Machine-learning estimates, not calculations

{"compound": "bulk 2H-MoS2", "system": "1NN complex of Re substituting for Mo with a single W atom replacing Mo", "method": "surrogate HSE06", "remark": "shallow levels aren't counted", "position of the +1/0 level above the VBM [eV]": 0.98}
{"compound": "wurtzite GaN", "space_group": "P63mc", "system": "Ga_i interstitial beside interstitial C", "method": "surrogate HSE06", "remark": "shallow levels aren't counted", "transition level above valence band (+3/+2) [eV]": 1.1}
{"compound": "HfSiO4", "space_group": "I41/amd", "system": "one Sb atom in place of a host Hf atom and the Al-on-Hf substitution side by side", "method": "ML-HSE06", "remark": "shallow levels aren't counted", "transition level above valence band (0/-2) [eV]": 4.53}
{"compound": "Hf0.5Zr0.5O2 in hafnia's polar orthorhombic form, with Hf and Zr in alternate (001) planes", "system": "S_O-Si_O complex", "method": "surrogate HSE06", "remark": "shallow levels aren't counted", "thermodynamic charge transition level (+2/0) from the valence band [eV]": 3.06}